Values estimated by a neural network for known or invented materials.

monoclinic Hf2In3Tc2As6O6 (P21/m, #11)
functional: ML-r²SCAN
plasma frequency: 1.70 eV